Output of a DFT surrogate for possibly hypothetical materials (not simulated directly)

| Crystal | Space group | Theory | Predicted least direct gap with spin-orbit coupling [eV] |
|---|---|---|---|
| Zn4B6O12S | I-43m | ML-GW (G0W0 from r2SCAN) | 7.56 |
| rhombohedral TiH23C10N3O11 | R3m | ML-hybrid DFT (HSE06) | 4.72 |
| tetragonal SrLa2Pd3S4 | I-42d | ML-hybrid DFT (HSE06) | 1.21 |
| Co4O4IBr3 | P4mm | ML-hybrid DFT (HSE06) | 1.36 |
| triclinic Y4Bi2Te6Mo4W2O39 | P1 | ML-DFT (r2SCAN) | 2.97 |
| triclinic ReSe2O9Cl | P-1 | ML-r2SCAN+rVV10 | 3.11 |
| orthorhombic LiSbOS | Pca21 | ML-r2SCAN+rVV10 | 1.67 |
| orthorhombic RbHgBrF2 | Cmc21 | ML-hybrid DFT (HSE06) | 3.36 |
| monoclinic K5NaF6 | C2/m | ML-hybrid DFT (HSE06) | 8.17 |
| monoclinic Y2BiRhO6 | P21/c | ML-hybrid DFT (HSE06) | 2.77 |
| Ti3Pt3As4 | I-43d | ML-hybrid DFT (HSE06) | 1.41 |
| orthorhombic Rb3PbBr5 | P212121 | ML-r2SCAN+rVV10 | 3.37 |
| orthorhombic Li2CuCl9 | Amm2 | ML-r2SCAN+rVV10 | 0.64 |
| triclinic Na2SiSe3 | P-1 | ML-hybrid DFT (HSE06) | 3.19 |
| AgAsS3 | P3m1 | ML-hybrid DFT (HSE06) | 1.07 |
| monoclinic MgZrO3 (magnesium zirconium trioxide) | C2/c | ML-GW (G0W0 from r2SCAN) | 6.93 |
| cubic Ra2PbWO6 | Fm-3m | ML-DFT (r2SCAN) | 2.29 |
| monoclinic Ba5CaSe6 | C2/m | ML-hybrid DFT (HSE06) | 2.87 |
| orthorhombic BaSc2Te4 | Cmcm | ML-r2SCAN+rVV10 | 0.44 |
| rhombohedral Ba4N2ICl | R-3m | ML-hybrid DFT (HSE06) | 1.87 |
| tetragonal Ca2TeF2 | I4/mmm | ML-hybrid DFT (HSE06) | 3.14 |
| monoclinic BaMg3Si4O12 | Cm | ML-hybrid DFT (HSE06) | 6.58 |
| tetragonal BaSnAs2Se8 | I-4 | ML-r2SCAN+rVV10 | 1.10 |
| orthorhombic BaLu2S4 | Pnma | ML-hybrid DFT (HSE06) | 2.52 |